crystal; symmetry; theory; result
Rb2BO2(OH); Pnma; ML-r²SCAN + SOC; spin-orbit-induced spin splitting in the conduction band 0.0 meV
Zn3SiNi14Pd2; I4/mmm; ML-r²SCAN; R(633 nm) 67.8 %
BaAu2Al2; C2/c; ML-r²SCAN; transverse acoustic velocity 1.69 km s⁻¹
Cd5Rh2; Pbam; ML-r²SCAN; minimum principal-axis bare plasma energy ħω_p,min 3.20 eV
CaCu2Al3; P6/mmm; ML-r²SCAN; R(650 nm) 62.4 %
Au2ZnLa2; P4/mbm; ML-r²SCAN; average sound velocity 1.53 km s⁻¹
Al7Zn5Sr; Imm2; ML-r²SCAN; imaginary part of the interband dielectric function at 3 eV 11.2
Ga4Ta2Ca; I4/mmm; ML-r²SCAN; imaginary relative permittivity (2nk) at 633 nm 15.1